Machine-learning estimates, not calculations

Formula	Functional	Remark	Work of separation [J/m²]
Cmce Ga(111) on Fm-3m Mg2Sn(111)	ML-predicted r2SCAN+rVV10	this method failed a lab check: work of separation	1.13
AlGaAs2(100) [zincblende (110)] deposited on Ag3PS4(100)	ML-predicted r2SCAN+rVV10	-	0.56
CoAl(110)/Pd2Si(11−21)	ML-predicted r2SCAN+rVV10	this method has passed no lab check, and failed one on pairs that react	3.23
I41/amd Zr9S2(001) on I4/mmm TaNi2(001)	ML-predicted r2SCAN+rVV10	-	4.42
YZn(100) deposited on Ru2Si(001)	ML-predicted r2SCAN+rVV10	-	3.79
NiTe2(0001) deposited on LuPd(110)	ML-predicted r2SCAN+rVV10	-	1.97
CoPt(100) deposited on NiTiO3(0001)	ML-predicted r2SCAN+rVV10	this method failed a lab check: work of separation	1.48
FeNi(001) deposited on hexagonal MoTe2(0001)	ML-predicted r2SCAN+rVV10	this method failed a lab check: work of separation	1.21
Li3P(10-10) deposited on hexagonal BN(0001)	ML-predicted r2SCAN+rVV10	-	0.23
NiAl(110) deposited on Nb3Al2C(110)	ML-predicted r2SCAN+rVV10	-	3.25
P63/mmc Ru(10-10) on Pm-3m UO3(100)	ML-predicted r2SCAN+rVV10	this method failed a lab check: work of separation	1.82
RuAl(110)/VSi-terminated V3Si(001)	ML-predicted r2SCAN+rVV10	this method has passed no lab check, and failed one on pairs that react	4.63
Ru(0001) on RuO2(100) (rutile structure)	ML-predicted r2SCAN+rVV10	this method has passed no lab check, and failed one on pairs that react	2.94
ScSi(010) deposited on YSF(0001)	ML-predicted r2SCAN+rVV10	this method failed a lab check: work of separation	1.28
Fm-3m VN(100) on Fm-3m HoAs(100)	ML-predicted r2SCAN+rVV10	-	1.38
YAg(111) deposited on NaI(110)	ML-predicted r2SCAN+rVV10	this method failed a lab check: work of separation	0.65